# Neural-network predictions for real and hypothetical materials

Crystal & Method & Remark & Static relative permittivity ε$_{r}$ \\
\hline
amorphous In68Zn19W13 oxide & ML-DFT-r2SCAN & a learned potential made the glass & 17.1 \\
a-Ta$_{0.55}$Zr$_{0.37}$Al$_{0.08}$O$_{2.23}$ & ML-DFT-r2SCAN & a learned potential made the glass & 19.2 \\
amorphous H37B35N15C13 at 2.376 g/cm³ & ML-DFT-r2SCAN & a learned potential made the glass & 7.7 \\
a-Ti$_{0.67}$Y$_{0.26}$Ge$_{0.07}$O$_{1.87}$ & ML-DFT-r2SCAN & a learned potential made the glass & 24.7 \\